A fitted model's guesses

With ML-r2SCAN, we obtain for Sn₇Ba₂Sr in Cmmm an average interband contribution to Im(ε) in the 800–2500 nm range of 36.5. Calculations on LiIn15 in P-4m2 with ML-r2SCAN yield an average interband contribution to Im(ε) in the 800–2500 nm range of 79.6. With ML-r2SCAN, we obtain for Hf₁₀Ge₃Si₃ in P6̄2m an average interband contribution to Im(ε) in the 800–2500 nm range of 26.1. With ML-r2SCAN, we obtain for VCrMnAl in F-43m an average interband contribution to Im(ε) in the 800–2500 nm range of 30.0. Calculations on Pd₅InLa₂CaSr₂F₄ in P6̄m2 with ML-r2SCAN+rVV10 yield an average interband contribution to Im(ε) in the 800–2500 nm range of 13.6. With ML-r2SCAN, we obtain for Cu₂Pd₈Si in C2/m an average interband contribution to Im(ε) in the 800–2500 nm range of 50.5. With ML-r2SCAN, we obtain for PdMgP in F4̄3m an average interband contribution to Im(ε) in the 800–2500 nm range of 7.3. Calculations on Sr2MgPt3Sn4 in P-4m2 with ML-r2SCAN yield an average interband contribution to Im(ε) in the 800–2500 nm range of 25.5. Calculations on Al₂Cu₄SnCa in P6̄m2 with ML-r2SCAN yield an average interband contribution to Im(ε) in the 800–2500 nm range of 23.9. With ML-r2SCAN, we obtain for Rh₅Sc in Cm an average interband contribution to Im(ε) in the 800–2500 nm range of 78.7. With ML-r2SCAN+rVV10, we obtain for MnLa₂As₄ in P4̄m2 an average interband contribution to Im(ε) in the 800–2500 nm range of 13.3. With ML-r2SCAN, we obtain for Zn₃CuLa₃ in C2/m an average interband contribution to Im(ε) in the 800–2500 nm range of 51.8. With ML-r2SCAN, we obtain for Al₁₂PtLa₄ in Im3̄m an average interband contribution to Im(ε) in the 800–2500 nm range of 43.8. Calculations on Ta4SiP in P4/mcc with ML-r2SCAN yield an average interband contribution to Im(ε) in the 800–2500 nm range of 37.8. With ML-r2SCAN, we obtain for ZrNiNb in P6₃/mmc an average interband contribution to Im(ε) in the 800–2500 nm range of 51.0. With ML-r2SCAN, we obtain for FeAl₅MnLi₆ in I4̄m2 an average interband contribution to Im(ε) in the 800–2500 nm range of 30.6.